ML estimates for possibly hypothetical materials.

* GaGeSbSe [P3m1, trigonal]: ML-r2SCAN+rVV10 vibrational Helmholtz free energy at 600 K -186 meV atom⁻¹